Sc3W8N16 (R-3m) | ML-r2SCAN | energy of formation -0.83 eV per atom
In0.75Al0.25As/In0.125Ga0.875As0.125Sb0.875 on AlP(001) | ML-HSE06+SOC (remark: this method failed a lab check) | hole barrier from the first layer into the second -0.99 eV
La2CuGa7 (P4mm) | ML-r2SCAN | plasma frequency 3.20 eV
ITZO glass (Zn:In:Sn = 53:38:9) | ML-r2SCAN (remark: a learned potential made the glass) | static dielectric constant 14.7
amorphous Sb33Si13Se54 | ML-HSE06 (remark: a learned potential made the glass) | predicted gap without tail states 1.97 eV
SrHfO3–AgNbO3 heterointerface, (001) orientation, at the in-plane lattice constant of BiScO3 | an ML model of a dielectric-dependent hybrid+SOC (remark: this method failed a lab check) | hole barrier from the first layer into the second -1.28 eV
Tm2Al3SnRu4 (F-43m, cubic) | ML-r2SCAN | energy of formation -0.55 eV per atom
K3RbZn10P8(011) slab (Cmcm, orthorhombic) | ML-r2SCAN+rVV10 | ionization potential 3.47 eV
aluminum yttrium silicon tantalum oxide glass (Al0.36Y0.32Si0.21Ta0.11O1.715) | ML-HSE06 (remark: a learned potential made the glass) | predicted gap with tail states 5.35 eV
P63mc GaN(11-20) on C2/c BiVO4(010) | ML-r2SCAN+rVV10 with HSE06 band edges | valence offset (film less substrate) 0.57 eV
Y2MgSc2CdS8 (Fd-3m) | ML-r2SCAN | mean lattice thermal conductivity with one isotope of each element at 300 K by the Boltzmann equation in r2SCAN 5.2 W/(m K)
Y7Zn7Sn4BiTe17 (Amm2) | ML-r2SCAN | resistivity at 300 K 78 μΩ cm
lanthanum hafnium titanium oxide glass (La0.54Hf0.34Ti0.12O1.73) | ML-r2SCAN with HSE06's shift (remark: a learned potential made the glass; this method failed a lab check) | predicted Tauc gap 4.71 eV
Sr2ZnTeO6 (Fm-3m, cubic) | ML-r2SCAN | electronic permittivity 3.90
InAs–Zn0.3125Cd0.6875Se0.875Te0.125 heterointerface, (001) orientation, at the in-plane lattice constant of In0.25Al0.75As | ML-HSE06+SOC (remark: this method failed a lab check) | electron barrier from the first layer into the second 0.32 eV
I4/mmm TaNi2(001)/I4/mmm Ba4Sb2O(001) interface | ML-r2SCAN+rVV10 with HSE06 band edges (remark: this method failed a lab check) | electron barrier 0.12 eV
TbPd2Ge2 (I4/mmm, tetragonal) | ML-r2SCAN | energy of formation -0.85 eV per atom
aluminum lanthanum magnesium silicon oxide glass (Al0.69La0.13Mg0.11Si0.07O1.48) | an ML model of a learned potential | density 3.47 g/cm³
Ba2La7Al14Ga14Ir3(112) slab (I4/mmm, tetragonal) | ML-RPBE | adsorption energy of O by RPBE -1.72 eV
a-SiO2/a-HfO2 interface with Na–Sr oxide interlayer (cation ratio 50:50) | ML-r2SCAN (remark: a learned potential made the glass; this method failed a lab check; the HfO2 is largely crystalline) | threshold shift -1.425 V
CsRbMgH4 (Cmcm) | ML-r2SCAN | mean electron mass 0.56 electron masses
glassy Co-Si-Ge-Ni (14 at.% Si, 12 at.% Ge and 4 at.% Ni, balance Co) | ML-r2SCAN (remark: a learned potential made the glass) | density 8.21 g/cm³
Sr2MgSn6 (Amm2, orthorhombic) | ML-r2SCAN | predicted band gap 0.00 eV
Al34.7Zn9.2Ba7.2O9.8N39.1 glass | ML-r2SCAN+rVV10 (remark: a learned potential made the glass) | formation energy -1.54 eV/atom